Estimated by a model fitted to DFT

compound; functional; interfacial work of separation [J m⁻²]
I4/mmm NbPd3(101) on top of P6_3/mmc Mg(10-10); ML-r2SCAN+rVV10; 3.1